ML estimates for possibly hypothetical materials (not simulated directly)

Nd3CuHgS7 (P63)
functional: ML-r²SCAN shifted to the HSE06 gap
n (E ∥ c, λ = 589 nm): 2.9

Cs2AgAuBr6 (I4/mmm)
functional: ML-r²SCAN+rVV10 shifted to the HSE06 gap
n (E ∥ c, λ = 589 nm): 1.9

K2HfPoS2 (Cmcm)
functional: ML-r²SCAN+rVV10 shifted to the HSE06 gap
n (E ∥ c, λ = 589 nm): 3.0

NdHoRh2O6 (P-1)
functional: ML-r²SCAN shifted to the HSE06 gap
n (E ∥ c, λ = 589 nm): 2.8

As8H10HgCl2N4 (Pc)
functional: ML-r²SCAN+rVV10 shifted to the HSE06 gap
n (E ∥ c, λ = 589 nm): 2.3

LiAlTa4O12 (Pbcn)
functional: ML-r²SCAN shifted to the HSE06 gap
n (E ∥ c, λ = 589 nm): 2.2

Sr4La4Ga2O13 (Cm)
functional: ML-r²SCAN shifted to the HSE06 gap
n (E ∥ c, λ = 589 nm): 2.0

Cs2BeCdAsP (P-6m2)
functional: ML-r²SCAN+rVV10 shifted to the HSE06 gap
n (E ∥ c, λ = 589 nm): 3.0

ScF3 (Pnma)
functional: ML-r²SCAN shifted to the HSE06 gap
n (E ∥ c, λ = 589 nm): 1.5

Ta2Ni3Se8 (Pbam)
functional: ML-r²SCAN shifted to the HSE06 gap
n (E ∥ c, λ = 589 nm): 4.1

Sc2OS2 (Immm)
functional: ML-r²SCAN+rVV10 shifted to the HSE06 gap
n (E ∥ c, λ = 589 nm): 2.5

PbMgO3 (R3c)
functional: ML-r²SCAN shifted to the HSE06 gap
n (E ∥ c, λ = 589 nm): 2.4